Calculated results with some random noise added

approximate HSE06 hybrid DFT gives B on C's site next to S on C's site in 4H-SiC in P63mc a binding energy for (B$_{C}$–S$_{C}$)$^{+}$ from B$_{C}^{-}$ + S$_{C}^{2+}$ (> 0 is attractive) of 0.98 eV.
approximate HSE06 hybrid DFT predicts that Sc on Hf's site next to Si on Hf's site in HfO2 in Pca21 has a binding energy for Fermi level at the conduction band minimum (> 0 is attractive) of 0.19 eV.